Estimates, from a fitted model

# ML-estimated band gap E_g [eV]; ML-estimated Debye temperature [kelvin]; ML-estimated bulk modulus [gigapascals]; ML-estimated thermal conductivity [W/(m K)]
ZrCdTl2S4, 1.79, 195, 41.2, 0.78
Na2AgP, 1.24, 259, 31.9, 1.5
Ba2.94Sr0.06In2O6, 2.88, 299, 98, 2.1
Ga0.9In0.1As, 1.26, 326, 72, 12
CoSn3P3, 0.48, 352, 80, 4.2
GeTe4Mo2, 0.30, 180, 42.8, 1.7
In8S0.61Te14.39, 0.98, 157, 23.1, 0.59
Sr2Ta0.6AlAs0.4O6, 4.55, 547, 170, 3.2
AgLuS2, 2.56, 213, 66, 1.2
Cd0.92Zn0.08O, 2.59, 341, 146, 4.7
Bi2Se1.6S1.4, 0.64, 178, 40.1, 0.9
Na2TeBr6, 2.29, 141, 15.5, 0.50
Na2RuS3, 0.69, 268, 41.9, 2.0
Cs3AgO2, 2.17, 131, 24.0, 0.66
NaCaF6, 3.92, 269, 20.3, 1.6
Ba5Zn(Al2Se5)3, 3.30, 205, 33.0, 0.70
Cd3AsSe4F, 2.12, 178, 37.6, 0.60
RbZn0.08W1.92O6, 3.17, 311, 93, 2.2
Cu10Hg2Bi4O13, 1.68, 217, 55, 0.9
Zn4In5AgTe12, 1.16, 180, 32.3, 1.3
NaCd4Ga5Se12, 2.26, 201, 35.9, 1.5
Bi1.99Ca0.01Se3, 0.32, 180, 40.4, 1.2
Li2RuTeO6, 1.55, 502, 114, 4.2
Co1.6B0.4O3, 1.56, 547, 199, 7.0
Na24Zn3PbO17, 2.80, 398, 55, 3.0
Cd0.3Hg0.7P4, 0.94, 274, 52, 1.9
Na0.7Li0.3LaS2, 3.29, 281, 44.5, 1.4
Mn0.65In2.35O4, 2.36, 408, 171, 6.8
RbYZnSe3, 2.52, 199, 28.6, 1.2
ZrW1.95Te0.05O8, 4.00, 324, 83, 4.0
PbTe0.9945Br0.0055, 0.31, 168, 41.0, 2.1
Sr3La2Cu2S2O5, 2.93, 343, 88, 1.9